Learned estimates of DFT results for possibly hypothetical materials (not calculations)

GeAsI₅F₈ (#2) by ML-r²SCAN+rVV10 → hole effective mass mh* 2.5 m₀